Estimated by a model fitted to DFT

α-Al2O3, one Fe atom in an interstitial position directly beside F occupying one O site / surrogate HSE06 (remark: shallow levels aren't counted) / -1/-3 level, VBM-referenced: 8.1 eV
4H-SiC, B_C substitution paired with a Mg_Si substitution / ML-estimated HSE06 / binding energy of the pair in charge state -2: 0.07 eV
wurtzite GaN, B on Ga's site next to B on Ga's site / ML-estimated HSE06 / complex binding energy with E_F at mid-gap: -0.05 eV
Si-I, nearest-neighbour pair of an extra F atom between lattice sites and substitutional Ag on the Si site / estimated HSE06 (remark: shallow levels aren't counted) / 0/-1 level, VBM-referenced: 0.84 eV
polar orthorhombic HfO2 (space group Pca21), substitutional Lu on the Hf site adjacent to W on the Hf sublattice / ML-estimated HSE06 / complex binding energy for total charge -1: 0.06 eV